A fitted model's guesses for known or invented materials (not simulated directly)

orthorhombic Ca$_{2}$Sn, Sn and Ca on each other's sites, charge: 0 by ML-DFT (r2SCAN) => energy to exchange two nearby atoms 4.0 eV
calcium yttrium bismuth telluride (Ca$_{3}$Y$_{9}$Bi$_{8}$Te$_{4}$) [No. 71], (001) face by ML-RPBE => adsorption energy of O by RPBE -0.8 eV
Cu$_{2}$SiS$_{3}$ [No. 36], selenium-for-sulfur substitution, in the growth limit that most favours this defect by ML-r²SCAN with HSE06 band edges (remark: further charges may be stable) => formation energy with Fermi level in mid gap 0.1 eV
rubidium gadolinium telluride (RbGdTe$_{4}$) [No. 125] by ML-r²SCAN+rVV10 and PBEsol => static dielectric constant 14
SrVO$_{3}$F [No. 11] by ML-DFT (r2SCAN) => predicted band gap 2.9 eV
a-ZnSiAsSb (atomic ratio Zn:Si:As:Sb = 25:9:29:37) by ML-r²SCAN+rVV10 (remark: a learned potential made the glass) => Young's modulus 46 GPa
Ba$_{0.5}$Pb$_{0.5}$HfO$_{3}$/Ba$_{0.5}$Pb$_{0.5}$Hf$_{0.25}$Ti$_{0.75}$O$_{3}$ heterostructure, pseudomorphic on KTaO$_{3}$(001) by an ML model of a dielectric-dependent hybrid + SOC (remark: this method failed a lab check) => hole barrier from the first layer into the second -0.1 eV
GeCl$_{2}$F$_{8}$ [No. 36] by ML-r²SCAN+rVV10 => hole mass 15 m_e
sodium niobium tungsten nitride (Na$_{7}$Nb$_{7}$W$_{8}$N$_{15}$) [No. 139], (103) face by ML-DFT (r2SCAN) => work function 3.3 eV
hafnium tin nitride (Hf$_{3}$SnN$_{2}$) [No. 194], neutral nitrogen monovacancy, N-rich conditions by ML-DFT (r2SCAN) => formation energy 3.4 eV
PtIn$_{2}$(110)/GeS(100) by ML-r²SCAN+rVV10 with HSE06 band edges (remark: this method failed a lab check) => electron barrier 0.9 eV
BiOBr$_{2}$ [No. 70], (010) face by ML-r²SCAN+rVV10 => ionization energy 6.9 eV